At the ML-DFT (r2SCAN) level, Ni2Zn3Si (Fd-3m) shows an intrinsic resistivity at 300 K of 14.4 uOhm cm.
At the ML-DFT (r2SCAN) level, EuO6Sr2Zr (No. 14) (remark: without LO-TO splitting) shows a top zone-centre optical mode of 678 1/cm.